Neural-network predictions for known or invented materials (not simulated directly):

Ge₂B₂O₇ in C2, #5, cobalt atom occupying a boron lattice site, at the defect's most favorable μ limit | ML-r2SCAN with HSE06 band edges (remark: further charges may be stable) | defect formation enthalpy with the Fermi energy at midgap 1.37 eV
Ga₃ScN₄ in Cm, #8, missing gallium atom, at the defect's most favorable μ limit | ML-r2SCAN with HSE06 band edges (remark: further charges may be stable) | defect formation enthalpy with the Fermi energy at midgap 6.73 eV